# Approximate values from a learned model for real and hypothetical materials (not first-principles results)

We ran ML-r2SCAN+rVV10 on K2Be3S6 [C2/c] and found that its shear modulus of elasticity is 15.2 GPa.
When a β-Ga2O3/β-(Al0.75In0.25)2O3 heterostructure on β-AlGaO3(−201) is calculated with an ML model of a dielectric-dependent hybrid with spin–orbit coupling (remark: this method failed a lab check), the Ev(β-Ga2O3) - Ev(β-Al1.5In0.5O3) is -0.01 eV.